Properties predicted by machine learning for known or invented materials (not calculations).

F_{S} in cooperite (PtS) was studied in ML-r2SCAN with HSE06 band edges (remark: further charges may be stable), where its transition level ε(+/0) measured from the VBM equals 1.39 eV.

H_{i} in AlMgAsTe (P3m1, No. 156) was studied in ML-r2SCAN with HSE06 band edges (remark: further charges may be stable), where its transition level ε(+/0) measured from the VBM equals 0.85 eV.

F on S's site in SiSeS (C2/m) was studied in ML-r2SCAN+rVV10 with HSE06 band edges (remark: further charges may be stable), where its transition level ε(+/0) measured from the VBM equals 1.27 eV.

Within ML-r2SCAN+rVV10 with HSE06 band edges, Al_{Zn} in La2MgZnSe5 (lanthanum magnesium zinc selenide) (Cmc2_1, No. 36) (remark: further charges may be stable) is found to have a transition level ε(+/0) measured from the VBM of 1.89 eV.

Within ML-r2SCAN+rVV10 with HSE06 band edges, H_{i} in HfS2 (hafnium sulfide) (P-3m1, No. 164) (remark: further charges may be stable) is found to have a transition level ε(+/0) measured from the VBM of 1.77 eV.

Within ML-r2SCAN with HSE06 band edges, Nb_{Ti} in Ba2TiO4 (barium titanium oxide) (P2_1/c, No. 14) (remark: further charges may be stable) is found to have a transition level ε(+/0) measured from the VBM of 4.56 eV.

Within ML-r2SCAN with HSE06 band edges, Mn on Al's site in Al2O3 (C2/m) (remark: further charges may be stable) is found to have a transition level ε(+/0) measured from the VBM of 2.35 eV.

Rb_{i} in PtRb2GeTe4 (I4/mcm, No. 140) was studied in ML-r2SCAN with HSE06 band edges (remark: further charges may be stable), where its transition level ε(+/0) measured from the VBM equals 1.27 eV.